formula; theory; remark; result
In₀.₁₂₅Al₀.₆₈₇₅Ga₀.₁₈₇₅N/In₀.₁₈₇₅Al₀.₆₂₅Ga₀.₁₈₇₅N heterojunction, coherently strained to (0001)-oriented Al₀.₁₈₇₅Ga₀.₈₁₂₅N; ML-HSE06+SOC; this method failed a lab check; CBO (In₀.₁₈₇₅Al₀.₆₂₅Ga₀.₁₈₇₅N − In₀.₁₂₅Al₀.₆₈₇₅Ga₀.₁₈₇₅N) -0.25 eV
In0.0625Al0.9375As/In0.6875Al0.25Ga0.0625As0.9375Sb0.0625 on GaSb(001); ML-HSE06+SOC; this method failed a lab check; CBO (In₀.₆₈₇₅Al₀.₂₅Ga₀.₀₆₂₅As₀.₉₃₇₅Sb₀.₀₆₂₅ − In₀.₀₆₂₅Al₀.₉₃₇₅As) -0.53 eV
Al0.125Ga0.875As/ZnSe on GaAs(001); ML-HSE06+SOC; this method failed a lab check; CBO (ZnSe − Al₀.₁₂₅Ga₀.₈₇₅As) 0.00 eV
InAs0.5625P0.4375/In0.75Ga0.25As0.8125P0.1875 on InP(001); ML-HSE06+SOC; this method failed a lab check; CBO (In₀.₇₅Ga₀.₂₅As₀.₈₁₂₅P₀.₁₈₇₅ − InAs₀.₅₆₂₅P₀.₄₃₇₅) -0.07 eV
AlAsSb (Sb fraction 0.75)/Al₀.₆₂₅Ga₀.₃₇₅As₀.₄₃₇₅Sb₀.₅₆₂₅ heterojunction, coherently strained to (001)-oriented InP; ML-HSE06+SOC; this method failed a lab check; CBO (Al₀.₆₂₅Ga₀.₃₇₅As₀.₄₃₇₅Sb₀.₅₆₂₅ − AlAs₀.₂₅Sb₀.₇₅) 0.17 eV
ZnSe/GaAsSb (Sb fraction 0.0625) heterojunction, coherently strained to (110)-oriented InP; ML-HSE06+SOC; this method failed a lab check; CBO (GaAs₀.₉₃₇₅Sb₀.₀₆₂₅ − ZnSe) -0.33 eV
ZnCdS (Zn fraction 0.5625)/AlGaAs (Al fraction 0.625) heterojunction, coherently strained to (110)-oriented AlAs; ML-HSE06+SOC; this method failed a lab check; CBO (Al₀.₆₂₅Ga₀.₃₇₅As − Zn₀.₅₆₂₅Cd₀.₄₃₇₅S) 0.69 eV
CdSe/InAsP (P fraction 0.3125) heterojunction, coherently strained to (110)-oriented AlSb; ML-HSE06+SOC; this method failed a lab check; CBO (InAs₀.₆₈₇₅P₀.₃₁₂₅ − CdSe) -0.28 eV